These calculated values have been blurred a little, so none is exact

According to approximate HSE06, the La interstitial carrying total charge +3 in GeO2 in P42/mnm (rutile) (remark: r2SCAN's barrier changed by -0.31 eV from the smaller supercell to the larger, so it may not be converged in the cell's size; In r2SCAN a form with the displaced host atom further from the guest, or the host further rearranged, lies up to 0.1 eV below the lowest compact form) has an activation energy for migration (in all three dimensions) of 2.35 eV.
At the approximate HSE06 level, Al on Si's site next to Mg on Si's site in α-quartz SiO2 (remark: the host may rearrange around Al_Si–Mg_Si(+2); the host may rearrange around Al_Si–Mg_Si(+1)) shows a transition level for +2/+1 relative to the VBM of 0.12 eV.
At the approximate HSE06 level, a nearest-neighbor pair of substitutional Zr on the Al sublattice and a Zr atom occupying an Al site in α-Al2O3 shows a binding energy of the -2 complex of 1.89 eV.
At the approximate HSE06 level, Hf substituting for Al paired with Sc in place of one Al atom in wurtzite AlN shows an association energy for Hf_Al(-1) + Sc_Al(0) → Hf_Al–Sc_Al(-1) of 1.2 eV.